These calculated values have been blurred a little, so none is exact.

Checked the approximate hybrid DFT (HSE06) (1+/1−) CTL below the CBM for Cl on O's site next to Mg on Zr's site in monoclinic ZrO2 (P21/c) (remark: the host may rearrange around Cl_O–Mg_Zr(+1)) and got 3.9 eV.
The short answer is that the approximate hybrid DFT (HSE06) (1+/0) CTL below the CBM for a nearest-neighbor La_Hf–V_O pair in baddeleyite-type hafnium oxide is 2.2 eV.
[approximate hybrid DFT (HSE06)] The (4+/1+) CTL below the CBM for a nearest-neighbor C_N–H_i pair in aluminum nitride (remark: C_N–H_i(+4) may not be converged) is 5.43 eV.
The approximate hybrid DFT (HSE06) value of the (1−/2−) CTL below the CBM for a nearest-neighbor Mg_C–Sn_C pair in cubic diamond (carbon) is 0.34 eV.
Within the approximate hybrid DFT (HSE06) approximation, the (3+/2+) CTL below the CBM for a nearest-neighbor Fe_Ga–Ga_i pair in gallium nitride (remark: Fe_Ga–Ga_i(+3) has rearranged away from the named sites; Fe_Ga–Ga_i(+2) has rearranged away from the named sites) takes the value 3.34 eV.
At the approximate hybrid DFT (HSE06) level, the (1+/0) CTL below the CBM for a nearest-neighbor Cu_Zn–Sn_Zn pair in zinc oxide (remark: at or just beyond a band edge in HSE06) is about -0.01 eV.
Evaluating the (1+/0) CTL below the CBM for a nearest-neighbor Al_Y–Al_Y pair in C-type yttrium oxide with approximate hybrid DFT (HSE06) gives 4.2 eV.
For a nearest-neighbor N_O–V_Zn pair in zinc oxide (remark: N_O–v_Zn can rearrange into a lower defect), we find the approximate hybrid DFT (HSE06) (1+/2−) CTL below the CBM to be about 1.0 eV.
The (0/1−) CTL below the CBM that approximate hybrid DFT (HSE06) assigns to a nearest-neighbor Al_La–Y_La pair in A-type lanthanum oxide is about 0.30 eV.
Checked the approximate hybrid DFT (HSE06) (1−/2−) CTL below the CBM for the point defect V_Al in aluminum nitride (remark: v_Al can rearrange into a lower defect) and got about 3.38 eV.
Approximate hybrid DFT (HSE06) predicts the (1−/2−) CTL below the CBM for the point defect Ga_As in gallium arsenide to be about 0.6 eV.
The approximate hybrid DFT (HSE06) data give the (1+/0) CTL below the CBM for Al on Si's site next to Pt on Si's site in diamond cubic Si (Fd-3m) as about 0.7 eV.
Evaluating the (3+/2+) CTL below the CBM for C on N's site next to Mg on Si's site in β-Si3N4 (P63/m) (remark: C_N–Mg_Si(+3) can rearrange into a lower defect; C_N–Mg_Si can rearrange into a lower defect) with approximate hybrid DFT (HSE06) gives about 5.6 eV.
Approximate hybrid DFT (HSE06) predicts the (2+/1+) CTL below the CBM for La on Zr's site next to Si on Zr's site in monoclinic ZrO2 (P21/c) (remark: the host may rearrange around La_Zr–Si_Zr(+1); the host may rearrange around La_Zr–Si_Zr(+2)) to be about 4.80 eV.
Approximate hybrid DFT (HSE06) | a nearest-neighbor S_O–F_i pair in monoclinic hafnium oxide (P21/c) (remark: S_O–F_i(+6) can rearrange into a lower defect; S_O–F_i(+6) may not be converged; S_O–F_i(+5) can rearrange into a lower defect; the host may rearrange around S_O–F_i(+5); S_O–F_i(+5) may not be converged; S_O–F_i can rearrange into a lower defect) | (6+/5+) CTL below the CBM | 5.48 eV
Next is a nearest-neighbor C_S–P_S pair in molybdenite (molybdenum disulfide) (P63/mmc) (remark: C_S–P_S(-2) has its parts in two layers; C_S–P_S(-3) has its parts in two layers; at or just beyond a band edge in HSE06), where approximate hybrid DFT (HSE06) puts the (2−/3−) CTL below the CBM at about -0.11 eV.
For reference, the approximate hybrid DFT (HSE06) (2+/0) CTL below the CBM for a nearest-neighbor Sr_Hf–V_O pair in baddeleyite-type hafnium oxide (remark: the host may rearrange around Sr_Hf–v_O(+2); a lower state of Sr_Hf–v_O(+2) may be missing) is 4.91 eV.
With exchange and correlation described by approximate hybrid DFT (HSE06), the (1−/3−) CTL below the CBM for a nearest-neighbor Sc_Hf–V_O pair in polar orthorhombic hafnium oxide (Pca21) is about 0.53 eV.
